Neural-network predictions for possibly hypothetical materials (not simulated directly).

Calculations on CdSe (cadmium(II) selenide) in Pbca, No. 61 with ML-HSE06 with spin-orbit coupling yield an estimated bandgap energy of 1.5 eV.